ML estimates for possibly hypothetical materials.

the CaZrₓSn₁₋ₓO₃ (x = 0.75)–KₓAg₁₋ₓTaO₃ (x = 0.5) heterointerface (substrate: PbSnO₃(001)) was studied in an ML model of a dielectric-dependent hybrid + SOC (remark: this method failed a lab check), where its CBO (second layer relative to the first layer) equals -2.10 eV.
the β-Ga₂O₃–β-AlGaO₃ heterointerface (substrate: β-Ga₂O₃(001)) was studied in an ML model of a dielectric-dependent hybrid + SOC (remark: this method failed a lab check), where its CBO (second layer relative to the first layer) equals 0.90 eV.
Within an ML model of a dielectric-dependent hybrid + SOC, the PbTiₓGe₁₋ₓO₃ (x = 0.25)–SrₓPb₁₋ₓTiO₃ (x = 0.5) heterointerface (substrate: SrTiO₃(001)) (remark: this method failed a lab check) is found to have a CBO (second layer relative to the first layer) of 0.03 eV.
the LaScₓIn₁₋ₓO₃ (x = 0.5)–LaScO₃ heterointerface (substrate: LaInO₃(001)) was studied in an ML model of a dielectric-dependent hybrid + SOC (remark: this method failed a lab check), where its CBO (second layer relative to the first layer) equals -0.25 eV.
the NaTaO₃–BiGaO₃ heterointerface (substrate: GdScO₃(001)) was studied in an ML model of a dielectric-dependent hybrid + SOC (remark: this method failed a lab check), where its CBO (second layer relative to the first layer) equals 0.01 eV.
Within an ML model of a dielectric-dependent hybrid + SOC, the KₓAg₁₋ₓNbO₃ (x = 0.5)–KTaO₃ heterointerface (substrate: NaSbO₃(001)) (remark: this method failed a lab check) is found to have a CBO (second layer relative to the first layer) of 0.55 eV.
the SrTiO₃–BiGaₓLu₁₋ₓO₃ (x = 0.5) heterointerface (substrate: KTaO₃(001)) was studied in an ML model of a dielectric-dependent hybrid + SOC (remark: this method failed a lab check), where its CBO (second layer relative to the first layer) equals 0.85 eV.
Within an ML model of a dielectric-dependent hybrid + SOC, BaSnO3/BaSn0.25Ti0.75O3 on PbHfO3(001) (remark: this method failed a lab check) is found to have a CBO (second layer relative to the first layer) of 0.69 eV.